Provenance: each value below was estimated by a machine-learned model emulating the named method, and none was calculated or measured. Some random noise has been added.

Estimated bulk-to-interface segregation energy for the Ti/Ge(001) heterointerface hosting the Ta_i defect (remark: an idealized interface) (surrogate r2SCAN): -4.4 eV.
With exchange and correlation described by surrogate HSE06, the pair dissociation energy (energy needed to split the neutral pair into isolated neutral defects) for the F_i defect with Bi on the O sublattice as its nearest neighbour in Cu2O (Pn-3m) is 0.4 eV.
This section concerns Hf substituting for Mo adjacent to Au substituting for Mo in MoS2 (P63/mmc), whose neutral-pair binding energy (positive when the pair is more stable than its separate neutral parts) in surrogate HSE06 is 0.3 eV.
Using surrogate HSE06, we find that the incremental binding energy (separate cluster and interstitial minus the combined complex, all neutral) for the complex formed when the Cl_i defect joins a vacancy whose nearest neighbours include four Al in silicon is 5.2 eV.
The surrogate r2SCAN result for the dopant segregation energy of one Cr atom in an interstitial position sitting between the amorphous Al2Hf2O7 film and the Si(001) surface (remark: an idealized interface; a learned potential made the glass) is -0.15 eV.
Density functional theory with surrogate r2SCAN puts the work of separation for the interface between Re(0001) and Si3N4(0001) (β-silicon nitride structure) containing B at 0.86 monolayer coverage (remark: not checked against measurements) at about 3.5 J/m2.
Surrogate HSE06 | a vacant Si site and one Li atom in place of a host Si atom in adjacent positions in the Si3N4 (P63/m) lattice | binding energy (drop in energy from two distant neutral defects to one neutral pair) | 2.9 eV
Checked the surrogate HSE06 binding energy (separated minus paired, all defects neutral) for Sr at a site normally held by Ge paired with a single Ni interstitial at nearest-neighbour distance in germanium and got 1.9 eV.
Checked the surrogate r2SCAN best-site segregation energy (interface minus semiconductor interior) for Pt on Ge(001) with an extra Ti atom between lattice sites at the interface (remark: an idealized interface) and got about -2.7 eV.
In this work, the segregation energy (minimum dopant energy over interface sites minus its energy within the semiconductor) for H at an interstitial site at the boundary between Si(001) and a film of RhSi (remark: an idealized interface) at the surrogate r2SCAN level is -1.4 eV.
In this work, the full dissociation energy (cost of separating the cluster into a vacancy and individual dopants, all neutral) for a single PBi3V defect in Si at the surrogate HSE06 level is 6.91 eV.
Evaluating the dopant segregation energy (best interface site relative to the semiconductor interior, negative if the interface is preferred) for the Fe interstitial at an interface site in the amorphous In0.9P0.1O1.6/Si(001) stack (remark: an idealized interface; a learned potential made the glass) with surrogate r2SCAN gives -0.29 eV.
Surrogate r2SCAN interface segregation energy for the ZrGe2 (C49)/SiGe(001) interface with substitutional Sb (remark: an idealized interface): -0.91 eV.
With exchange and correlation described by surrogate HSE06, the interstitial detachment energy (cost of moving the added interstitial far from the cluster, all species neutral) for interstitial Au attached to the dopant-decorated vacancy Be2V in silicon is 4.9 eV.
In the surrogate r2SCAN description of an overlayer of Mo(110) on Sr-ended orthorhombic perovskite-type SrZrO3(101) with 11.9 atoms of Si per square nanometre at the buried interface (remark: not checked against measurements), the relaxed work of separation (impurity left on the energetically preferred surface) is 0.89 J/m2.
